S5Au7 (C2/m), (112) surface by an ML model of the study of adsorption in HSE06 (starting from r2SCAN's structures) → nitrogen adsorption energy calculated with the HSE06 hybrid functional 1.75 eV
Nb5Te8 (C2/m), (110) surface by an ML model of the study of adsorption in HSE06+D4 (starting from r2SCAN's structures) → CO adsorption energy (HSE06+D4) -1.49 eV
PdAu3Zn8 (P1), (011) surface by ML-RPBE → E_ads(Cl) from RPBE -0.90 eV
ordered In0.5Al0.5As (P-4m2), (001) surface by an ML model of the study of adsorption in HSE06+D4 (starting from r2SCAN's structures) → H* adsorption energy ΔE_ads (hybrid DFT, HSE06+D4) 0.65 eV
CdInAsTe (R3m), (11-20) surface by an ML model of the study of adsorption in HSE06 (starting from r2SCAN+rVV10's structures) → oxygen adsorption energy calculated with the HSE06 hybrid functional 1.59 eV
Li2Al9Be7 (I-42m), (211) surface by ML-RPBE → E_ads(C) from RPBE 2.19 eV
Ba3La3SiB4 (P2), (001) surface by ML-RPBE → E_ads(N) from RPBE -1.11 eV
PtMgZn (P213), (100) surface by ML-r2SCAN → meta-GGA (r2SCAN) adsorption energy for *H -0.33 eV
Ta3Cd12B2Ir2 (P2221), (310) surface by ML-RPBE → E_ads(H) from RPBE -0.47 eV
Ta5Al5Cr2C8 (P-421m), (001) surface by an ML model of the study of adsorption in HSE06+D4 (starting from r2SCAN's structures) → H* adsorption energy ΔE_ads (hybrid DFT, HSE06+D4) -0.66 eV
HfCuSi (Pnma), (210) surface by ML-RPBE → E_ads(H) from RPBE -0.39 eV
ScS (Fm-3m), (100) surface by ML-r2SCAN → meta-GGA (r2SCAN) adsorption energy for *S -1.13 eV